AlV2Mo3 in P4/mmm by ML-r2SCAN meta-GGA → resistivity–mean free path product along the best axis 8.1 ×10⁻¹⁶ Ω m²